Machine-learning estimates, not calculations

Crystal	Functional	Remark	Result
fcc Cu(100) covered by β-Ta2N(10-10)	ML-estimated r2SCAN+rVV10	-	work of separation per unit area 3.62 J/m2
film of Ni(001) on VSi2(11−21)	ML-estimated r2SCAN+rVV10	this method has passed no lab check, and failed one on pairs that react	interface separation energy 4.55 J/m2
hexagonal Co(10-10) covered by fcc Ac(111)	ML-estimated r2SCAN+rVV10	-	work of separation per unit area 3.24 J/m2
cubic RbCl(110) covered by cubic BaO(100)	ML-estimated r2SCAN+rVV10	-	work of separation per unit area 0.29 J/m2
orthorhombic Sr2Ge(010) covered by fcc Co(100)	ML-estimated r2SCAN+rVV10	this method failed a lab check: work of separation	work of separation per unit area 2.21 J/m2
Pm-3m CuAu3(110) on I4/mcm Pt3Ge(112)	ML-estimated r2SCAN+rVV10	-	work of separation per unit area 2.9 J/m2
hexagonal ZrB2(10-11) covered by orthorhombic Ag3Sn(021)	ML-estimated r2SCAN+rVV10	-	work of separation per unit area 2.08 J/m2
P4/mmm NbIr(101) on Pm-3m YAg(100)	ML-estimated r2SCAN+rVV10	-	work of separation per unit area 3.57 J/m2
tetragonal MnAl(001) covered by tetragonal MoSi2(110)	ML-estimated r2SCAN+rVV10	-	work of separation per unit area 3.76 J/m2
P4/mmm TiAl(110) on F-43m ZnS(110)	ML-estimated r2SCAN+rVV10	this method failed a lab check: work of separation	work of separation per unit area 1.41 J/m2
Imm2 Cu2SnTe3(101) on P63/mmc Na3P(0001)	ML-estimated r2SCAN+rVV10	this method failed a lab check: work of separation	work of separation per unit area 0.69 J/m2
film of Sc(0001) on quartz-type SiO2(0001)	ML-estimated r2SCAN+rVV10	this method failed a lab check: a work of adhesion's change between two substrates	interface separation energy 0.39 J/m2
tetragonal Mo5Si3(110) covered by hexagonal Pd2Si(11-21)	ML-estimated r2SCAN+rVV10	-	work of separation per unit area 3.65 J/m2
MAX-phase Ti2GaN(0001) covered by cubic ZrB12(111)	ML-estimated r2SCAN+rVV10	-	work of separation per unit area 8.41 J/m2
R-3m SrZrN2(10-14) on P213 RuSi(110)	ML-estimated r2SCAN+rVV10	-	work of separation per unit area 1.86 J/m2
P63/mmc K3As(0001) on P3121 GaAsO4(0001)	ML-estimated r2SCAN+rVV10	-	work of separation per unit area 2.19 J/m2
cubic BeSe(100) covered by δ-Ni2Si(100)	ML-estimated r2SCAN+rVV10	this method failed a lab check: work of separation	work of separation per unit area 1.9 J/m2
orthorhombic AlInN2(010) [wurtzite (10-10)] covered by monoclinic CuNbO3(110)	ML-estimated r2SCAN+rVV10	-	work of separation per unit area 1.5 J/m2
cubic BAs(111)A covered by rhombohedral NaLuS2(0001)	ML-estimated r2SCAN+rVV10	-	work of separation per unit area 0.31 J/m2
rhombohedral IrF3(01-12) covered by brownmillerite-type Ca2Al2O5(010)	ML-estimated r2SCAN+rVV10	-	work of separation per unit area 2.56 J/m2
Fm-3m VN(100) on Fdd2 PtF4(100)	ML-estimated r2SCAN+rVV10	this method failed a lab check: work of separation	work of separation per unit area 2.66 J/m2
Pm-3n Nb3Ge(111) on Pnma TiSi(001)	ML-estimated r2SCAN+rVV10	-	work of separation per unit area 3.84 J/m2
hexagonal WB2(0001) covered by tetragonal TiAl3(112)	ML-estimated r2SCAN+rVV10	-	work of separation per unit area 4.52 J/m2
Fm-3m YPo(100) on R-3c Ni3C(10-14)	ML-estimated r2SCAN+rVV10	-	work of separation per unit area 2.54 J/m2
film of Ce(111) on Nb2C(01−11)	ML-estimated r2SCAN+rVV10	this method has passed no lab check, and failed one on pairs that react	interface separation energy 2.96 J/m2
rhombohedral RbNdSe2(10-11) covered by hexagonal Pt2Ge(10-10)	ML-estimated r2SCAN+rVV10	this method failed a lab check: work of separation	work of separation per unit area 0.95 J/m2
rhombohedral GaF3(01-12) covered by hexagonal NbB2(0001)	ML-estimated r2SCAN+rVV10	this method failed a lab check: work of separation	work of separation per unit area 2.06 J/m2
bcc V(100) covered by cubic Laves phase YNi2(111)	ML-estimated r2SCAN+rVV10	-	work of separation per unit area 3.39 J/m2
Fm-3m Al(100) on Fm-3m LaTe(100)	ML-estimated r2SCAN+rVV10	-	work of separation per unit area 1.23 J/m2
Pm-3n Cr3Si(100) on P4/mmm PdHg(101)	ML-estimated r2SCAN+rVV10	-	work of separation per unit area 2.77 J/m2
Fm-3m Pd(100) on P-3m1 HfTe2(0001)	ML-estimated r2SCAN+rVV10	-	work of separation per unit area 1.52 J/m2
α-Pt2Si(101) covered by B2 TiTc(100)	ML-estimated r2SCAN+rVV10	-	work of separation per unit area 3.61 J/m2